Surrogate-model predictions

* Pnma calcium hydride (001)/Fm-3m barium telluride (100) interface: estimated r2SCAN+rVV10 interfacial work of separation 0.49 J/m^2
* Cmcm TiSi2(010) on Pnma CaZrO3(010): estimated r2SCAN+rVV10 (remark: this method failed a lab check: work of separation) interfacial work of separation 1.62 J/m^2
* Pm-3m TiRe(111) on I41md NbAs(103): estimated r2SCAN+rVV10 interfacial work of separation 3.6 J/m^2
* Im-3m molybdenum(110)/P42/mnm tin dioxide (100) interface: estimated r2SCAN+rVV10 (remark: this method failed a lab check: work of separation) interfacial work of separation 3.44 J/m^2
* Fm-3m lanthanum bismuthide (100)/I4/mcm pentamolybdenum trisilicide (110) interface: estimated r2SCAN+rVV10 interfacial work of separation 1.84 J/m^2
* Fm-3m InTe(100) on P63/mmc Tc(10-10): estimated r2SCAN+rVV10 interfacial work of separation 2.15 J/m^2
* C2/m tantalum diarsenide (20-1)/P41212 silica(001) interface: estimated r2SCAN+rVV10 (remark: this method failed a lab check: work of separation) interfacial work of separation 1.18 J/m^2
* R-3m LiPb(01-12)/P42/mnm V8N(100) interface: estimated r2SCAN+rVV10 interfacial work of separation 2.45 J/m^2
* Fm-3m aluminum(111)/P42/mnm magnesium bismuthate (101) interface: estimated r2SCAN+rVV10 (remark: this method failed a lab check: work of separation) interfacial work of separation 8.43 J/m^2
* F-43m GaAs(110) on R-3m CaCN2(11-20): estimated r2SCAN+rVV10 interfacial work of separation 0.81 J/m^2
* R-3m RbTbSe2(10-14)/Fm-3m K2Pt(110) interface: estimated r2SCAN+rVV10 interfacial work of separation 0.56 J/m^2
* P63/mmc hafnium(10-11)/Fm-3m rhodium(111) interface: estimated r2SCAN+rVV10 interfacial work of separation 5.58 J/m^2
* P63/mcm Zr5Al3C(0001)/P4/mmm iron platinum (100) interface: estimated r2SCAN+rVV10 interfacial work of separation 4.15 J/m^2
* P42/mnm dititanium nitride (110)/Im-3m niobium(110) interface: estimated r2SCAN+rVV10 interfacial work of separation 3.8 J/m^2
* C2/c Ba2ZnO3(001)/Fm-3m magnesium oxide (100) interface: estimated r2SCAN+rVV10 interfacial work of separation 0.83 J/m^2
* Cmcm ZrSi2(021) on Pm-3m NdCd(110): estimated r2SCAN+rVV10 interfacial work of separation 2.29 J/m^2